* CuInAl4S8 (space group R3m): ML-r2SCAN+rVV10 (remark: without LO-TO splitting) highest optical phonon frequency at Γ 464 cm-1